Approximate values: calculated results with some random noise added.

Question: For sample 4 of the contact of amorphous Hf0.50Si0.50 on silicon with Si replaced by Sn at plane 4, site 1 (4 Si neighbours), what is the segregation energy relative to the bulk in approximate HSE06 + spin-orbit coupling? Answer: about -0.1 eV.
At the approximate r2SCAN meta-GGA level, the (1+/0) defect level above the top of the valence band for C on Si's site next to Hf on Si's site in alpha-quartz SiO2 (P3221) (remark: C_Si–Hf_Si can rearrange into a lower defect) is 0.62 eV.
With exchange and correlation described by approximate HSE06 + spin-orbit coupling, the conduction band step from the first layer to the second layer for the junction between AlAs and In0.125Ga0.875P0.75Sb0.25 on a (001) GaAs substrate is 0.2 eV.
Estimated vacancy formation energy for vacancy-assisted diffusion of substitutional Cr on Ag sites in Ag (Fm-3m, fcc) (approximate r2SCAN meta-GGA): about 0.63 eV.
As for the (Y_Al–Zr_Al) defect complex in alpha-Al2O3, the pair binding energy (Y_Al× + Zr_Al× ⇌ (Y_Al–Zr_Al)×, > 0 is attractive) with approximate HSE06 hybrid DFT comes out at 0.39 eV.
